Li6CrF8 (Fm-3m) is described by an ML-estimated lattice parameter a of 6.90 Å.